Estimates from a network trained on simulations for materials that may not exist (not simulated directly)

formula & space group & case & method & remark & result \\
\hline
Ba$_{2}$AlFSe$_{5}$ & P2$_{1}$/m & - & ML-r2SCAN+rVV10 & without LO-TO splitting & highest-frequency Γ mode without LO–TO splitting 499 cm^-1 \\
SnW$_{2}$Se$_{6}$ & C2/m & - & ML-HSE06 & - & estimated bandgap 0.00 eV \\
β-Al$_{x}$In$_{1-x}$GaO$_{3}$ (x = 0.75)–β-(Al$_{x}$Ga$_{1-x}$)$_{2}$O$_{3}$ (x = 0.375) heterointerface, pseudomorphic on β-AlGaO$_{3}$(010) & - & - & an ML model of a dielectric-dependent hybrid + spin-orbit coupling & this method failed a lab check & conduction-band edge of β-Al$_{0.75}$Ga$_{1.25}$O$_{3}$ above that of β-Al$_{0.75}$In$_{0.25}$GaO$_{3}$ 0.34 eV \\
Sr2GeO4 & Fddd & Co on Ge's site & ML-HSE06 & further charges may be stable & (0/+1) thermodynamic transition level above the valence band edge 0.86 eV \\
ErFe3B2Ir16 & R-3m & - & ML-r2SCAN & 4f levels left out & estimated bandgap 0.00 eV \\
NbRh on ZnO(000-1) & - & - & ML-r2SCAN & - & energy per unit interface area -1.11 J m⁻² \\
RbAlSiTe$_{4}$ & I222 & - & ML-r2SCAN & - & high-frequency dielectric constant ε$_{∞}$ (r2SCAN) 5.71 \\
BeO (10$\bar{1}$0)/K$_{3}$Sb (10$\bar{1}$1) junction & - & - & ML-r2SCAN+rVV10 & this method failed a lab check & work of separation 0.51 J m⁻² \\
AlO$_{1.25}$N$_{0.17}$ glass & - & - & an ML model of a learned potential & - & mass density (ρ) 2.97 g/cc \\
HfO$_{2}$-SrO-La$_{2}$O$_{3}$-Ta$_{2}$O$_{5}$ glass (molar ratio 56.5:38.7:2.6:2.1) & - & - & ML-r2SCAN+rVV10 & a learned potential made the glass & elastic modulus 93 GPa \\
In$_{x}$Ga$_{1-x}$As (x = 0.6875)–In$_{x}$Al$_{1-x}$As (x = 0.25) heterointerface, pseudomorphic on GaAs(110) & - & - & ML-HSE06 + spin-orbit coupling & this method failed a lab check & conduction-band edge of In$_{0.25}$Al$_{0.75}$As above that of In$_{0.6875}$Ga$_{0.3125}$As 0.56 eV \\
S$_{40}$Se$_{38}$Ge$_{22}$ glass & - & - & ML-r2SCAN with HSE06's shift & a learned potential made the glass; this method failed a lab check & estimated optical gap E$_{opt}$ from Tauc extrapolation 2.01 eV \\
MgTe$_{2}$O$_{5}$ (001)/hexagonal MoS$_{2}$ (0001) junction & - & - & ML-r2SCAN+rVV10 & this method failed a lab check & work of separation 0.25 J m⁻² \\
CaCu$_{2}$GeSi & I4mm & - & ML-r2SCAN & - & bulk modulus K 94 GPa \\
NiAl (110)/1L MoS$_{2}$ & - & - & ML-r2SCAN+rVV10 & - & work per unit area to rigidly separate the interface 0.82 J m⁻² \\
GaN–Mg$_{x}$Zn$_{1-x}$O (x = 0.0625) heterointerface, pseudomorphic on In$_{0.25}$Al$_{0.75}$N(0001) & - & - & ML-HSE06 + spin-orbit coupling & this method failed a lab check & conduction-band edge of Mg$_{0.0625}$Zn$_{0.9375}$O above that of GaN -0.24 eV \\
Sr$_{46}$Si$_{28}$Ge$_{14}$As$_{12}$ glass & - & - & ML-r2SCAN with HSE06's shift & a learned potential made the glass; this method failed a lab check & estimated optical gap E$_{opt}$ from Tauc extrapolation 1.89 eV \\
(101) Sc$_{5}$Zn$_{2}$In$_{2}$Si$_{2}$Ir$_{2}$ surface & Pnma & - & ML-r2SCAN & - & vacuum work function 3.70 eV \\
(001) Sc$_{8}$Zn$_{7}$S$_{15}$ surface & Pm & - & an ML model of the study of adsorption in HSE06 (starting from r2SCAN's structures) & - & HSE06 adsorption energy of O -0.17 eV \\
Ba2SrO3 & Fddd & (111) surface, from the bulk band edges & ML-r2SCAN & - & E$_{vac}$ − E$_{VBM}$ 3.04 eV \\
ScAu3Rh4 & P4/mmm & - & ML-r2SCAN & - & shear modulus 61 GPa \\
Mo2RbO4 & Imma & - & ML-r2SCAN+U & - & bulk modulus K 100 GPa \\
CaAuTa & Pnma & - & ML-r2SCAN & - & plasma frequency 2.79 eV \\
CdMgTe2 & P-4m2 & Te on Cd's site & ML-r2SCAN+rVV10 with HSE06 band edges & further charges may be stable & (0/+1) thermodynamic transition level above the valence band edge 0.64 eV \\
Cu$_{3}$Au (100)/CuAlS$_{2}$ (110) Schottky contact & - & - & ML-r2SCAN+rVV10 with HSE06 band edges & this method failed a lab check & Schottky barrier height for electrons 1.62 eV \\
(10$\bar{1}$1) Rb$_{2}$KSbF$_{6}$ surface & R3 & - & ML-r2SCAN & - & surface energy γ 0.22 J m⁻² \\
HfSiS/1L WSSe (Se side down) & - & - & ML-r2SCAN+rVV10 with HSE06 band edges & this method failed a lab check & Schottky barrier height for electrons 1.48 eV \\
ZrSe$_{3}$ (101) deposited on Si (111), coincidence cell 2 & - & - & ML-r2SCAN+rVV10 with HSE06 band edges & - & valence-band edge of ZrSe$_{3}$ above that of Si 0.20 eV \\
SrHf$_{2}$PbS$_{6}$ & Pmc2$_{1}$ & - & ML-r2SCAN+rVV10 & - & estimated bandgap 1.63 eV \\
Cu$_{2}$SiTe$_{3}$ & Cc & interstitial Ag & an ML model of the study of a defect (r2SCAN+rVV10, against HSE06's band edges) & further charges may be stable & energy of formation of the defect with the Fermi energy at the gap centre, in the growth limit that favours it 1.41 eV \\
NaBa$_{3}$SiS$_{3}$ & Pm & - & ML-HSE06 with spin-orbit coupling & - & estimated bandgap 1.51 eV \\
O-terminated diamond (100)–PdSn$_{3}$ interface & - & - & ML-r2SCAN with HSE06 band edges & this method failed a lab check & Schottky barrier height for electrons 3.42 eV \\